# Neural-network predictions for materials that may not exist (not first-principles results)

Calculations on Ni3Cd4RaO12 (C2/m) with ML-r2SCAN+U and HSE06 yield an electronic dielectric constant of 6.17.